Surrogate-model predictions

1. film of Pd4Se(100) on TiSi(001): ML-estimated r2SCAN+rVV10 work of interfacial separation 4 J m⁻²